{"compound": "Ge/In0.125Al0.875As heterojunction on GaAs(001)", "method": "ML-HSE06+SOC", "remark": "this method failed a lab check", "E_c(second layer) - E_c(first layer) [eV]": 0.06}
{"compound": "cubic wolfram", "space_group": "#229", "system": "dilute Ti dopant", "method": "ML-r2SCAN", "impurity solution energy relative to its pure element [eV]": -0.75}
{"compound": "monoclinic C6H10Cl6O2", "space_group": "#14", "method": "ML-r2SCAN+rVV10", "E_f [eV per atom]": -0.37}
{"compound": "a-HfO2 covered by crystalline Ni3Pd, with 4.5 interfacial O atoms per nm²", "method": "ML-r2SCAN", "remark": "a learned potential made the glass", "work of adhesion W_ad for rigid separation [J/m2]": 2.19}
{"compound": "orthorhombic ZnGeN2(100)/hexagonal WS2(0001) heterostructure", "method": "ML-r2SCAN+rVV10 with HSE06 band edges", "E_v(film) - E_v(substrate) [eV]": -1.12}
{"compound": "OsCuSb2", "space_group": "P-3m1", "method": "ML-r2SCAN", "bulk modulus B_0 [GPa]": 132}
{"compound": "InAs0.3125P0.6875/In0.375Al0.625P heterojunction on InP(001)", "method": "ML-HSE06+SOC", "remark": "this method failed a lab check", "E_v(first layer) - E_v(second layer) [eV]": 0.29}
{"compound": "Zr2F3I3", "space_group": "P-62m", "method": "ML-r2SCAN+rVV10", "E_f [eV per atom]": -2.47}
{"compound": "triclinic Mo1 N6 Ti3", "space_group": "#2", "method": "ML-r2SCAN", "E_f [eV per atom]": -1.23}
{"compound": "rhombohedral Bi6 O12 W1", "space_group": "#148", "system": "bromine incorporated on the oxygen sublattice, growth conditions most conducive to defect formation", "method": "ML-r2SCAN+rVV10 with HSE06 band edges", "remark": "further charges may be stable", "formation energy (E_F = E_g/2) [eV]": 1.91}
{"compound": "Cr2Se5 homobilayer", "method": "ML-r2SCAN+rVV10", "remark": "this method failed a lab check", "work of separation [J/m2]": 0.428}
{"compound": "RbCa2Ta3O10", "space_group": "P4/mmm", "method": "ML-r2SCAN", "average electron effective mass [m_0]": 0.48}
{"compound": "orthorhombic Ir5 Mn8 Ni1 (010)", "space_group": "#65", "method": "ML-r2SCAN", "WF [eV]": 4.56}
{"compound": "S11H11IN4O", "space_group": "P-1", "method": "ML-HSE06", "predicted band gap E_g [eV]": 3.06}
{"compound": "triclinic Rh6 Si4 Tm1", "space_group": "#2", "method": "ML-r2SCAN", "ω_p [eV]": 2.65}
{"compound": "rhombohedral Cd1 Mg1 S1 Se1", "space_group": "#160", "method": "ML-r2SCAN+rVV10", "remark": "without LO-TO splitting", "highest-frequency Γ mode without LO–TO splitting [cm-1]": 322}
{"compound": "amorphous Ge64Ti36 oxynitride with 38% N", "method": "ML-r2SCAN", "remark": "a learned potential made the glass", "predicted E_g including tail states [eV]": 2.17}
{"compound": "orthorhombic Hf2 In2 O19 Pb6", "space_group": "#50", "method": "ML-r2SCAN+D4", "modulus of rigidity (G) [GPa]": 65}
{"compound": "triclinic Er2 O14 S2 Te2 Zn1", "space_group": "#2", "method": "ML-r2SCAN", "remark": "without LO-TO splitting", "highest-frequency Γ mode without LO–TO splitting [cm-1]": 1176}
{"compound": "Sc3MgO", "space_group": "P63/m", "method": "ML-r2SCAN", "ω_p [eV]": 1.89}
{"compound": "cubic scandium(III) oxide", "space_group": "#206", "system": "aluminum incorporated on the scandium sublattice", "method": "ML-HSE06", "remark": "further charges may be stable", "trap level E_t − E_v (+/0) [eV]": 0.55}
{"compound": "monoclinic F1 Fr1 O7 P2 Si1", "space_group": "#4", "method": "ML-r2SCAN", "bulk modulus B_0 [GPa]": 41.2}
{"compound": "orthorhombic Zn2SnO4(001) [spinel (100)] with a cubic NbN(100) overlayer", "method": "ML-r2SCAN+rVV10 with HSE06 band edges", "remark": "this method failed a lab check", "Φ_Bn [eV]": -0.19}
{"compound": "rhombohedral Hf1 Mn1 O3 (11-20)", "space_group": "#148", "system": "from the bulk band edges", "method": "ML-HSE06", "E_vac − E_VBM [eV]": 6.69}